Estimates from a network trained on simulations for real and hypothetical materials

Al0.6875Ga0.3125As0.5P0.5/AlP on In0.0625Ga0.9375As(001); ML-HSE06+SOC; predicted E_g(AlP) 1.8 eV
SiGe (Ge content 31.25%)/SiSn (Sn content 6.25%) interface (substrate: Si0.96875Ge0.03125(001)); ML-HSE06+SOC; predicted E_g(Si0.9375Sn0.0625) 0.9 eV